Machine-learning estimates, not calculations

{"formula": "rhombohedral LaAlO3", "case": "nitrogen in place of one oxygen atom paired with niobium at a lanthanum site", "xc": "surrogate HSE06", "binding energy of the pair in charge state -1 [eV]": 0.37}
{"formula": "wurtzite ZnO", "case": "single Zn vacancy directly beside the P_O substitutional defect", "xc": "ML-predicted HSE06", "remark": "shallow levels aren't counted", "transition level above valence band (+2/+1) [eV]": 1.16}
{"formula": "wurtzite GaN", "case": "Sr at a Ga site beside P on the Ga site", "xc": "ML-estimated HSE06", "binding energy of the complex formed via P_Ga(+2) + Sr_Ga(0) → P_Ga–Sr_Ga(+2) [eV]": 0.79}
{"formula": "HfZrO4", "sg": "Pc", "case": "complex of an extra, interstitial Co atom and a Cu interstitial, an ordered alloy", "xc": "ML-estimated HSE06", "binding energy (positive if they attract) (Co_i(+1) + Cu_i(+1) → Co_i–Cu_i(+2)) [eV]": 0.19}
{"formula": "cubic gallium phosphide", "case": "pair made of P on the Ga site and the vanadium interstitial", "xc": "estimated HSE06", "binding energy Eb (neutral pair from neutral constituents, energy released on pairing) [eV]": 1.65}
{"formula": "zinc-blende CdTe", "case": "nearest-neighbour configuration of the C-on-Te substitution and P occupying one Te site", "xc": "surrogate HSE06", "stabilization energy of the pair in C_Te(0) + P_Te(-1) → C_Te–P_Te(-1) [eV]": 0.35}
{"formula": "4H-SiC", "case": "one Al atom in place of a host Si atom with a single N interstitial as its nearest neighbour", "xc": "ML-HSE06", "binding energy (positive if they attract) (Fermi level at the valence band's top) [eV]": 1.42}
{"formula": "InP", "case": "Mo_i carrying total charge +1, zinc-blende", "xc": "ML-r2SCAN", "diffusion barrier [eV]": 1.03}
{"formula": "c-In2O3", "case": "La on In's site next to interstitial O", "xc": "ML-predicted HSE06", "remark": "shallow levels aren't counted", "thermodynamic +2/+1 level above the valence band [eV]": 0.67}
{"formula": "monoclinic HfO2", "case": "extra Co atom between lattice sites as a nearest neighbour of a single Ba atom replacing Hf", "xc": "estimated HSE06", "binding energy of the pair in charge state -1 [eV]": 0.84}
{"formula": "crystalline InGaZnO4, with Ga and Zn ordered in rows", "case": "one P atom in place of a host In atom and Sb on the Ga sublattice side by side", "xc": "ML-HSE06", "binding energy for E_F pinned at the conduction band's bottom [eV]": 0.45}
{"formula": "hexagonal La2O3", "case": "first-neighbour pair formed by interstitial Cl and Sr at a site normally held by La", "xc": "ML-HSE06", "remark": "shallow levels aren't counted", "ε(0/-1) − E_V [eV]": 2.67}